Task: estimate the ML-r2SCAN meta-GGA result for a (21-30)-oriented hexagonal ordered GaSe0.5S0.5 surface (P63mc).
Answer: E_vac − E_VBM 5.8 eV

Task: estimate the ML-r2SCAN meta-GGA result for orthorhombic Li4 O3 (Pnma).
Answer: bulk modulus B 76 GPa

Task: estimate the ML-r2SCAN+rVV10 with HSE06 band edges result for the Cr(110)/SnO2(110) interface.
Answer: barrier height ΦBn -0.4 eV

Q: What does ML-r2SCAN meta-GGA give for Mg on Ge's site in GeSi2 (P-3m1) (remark: further charges may be stable)?
A: The E(0/1−) - E_VBM is 0.1 eV.